Gd6UCl10 in P-1; ML-HSE; predicted energy band gap: 0.58 eV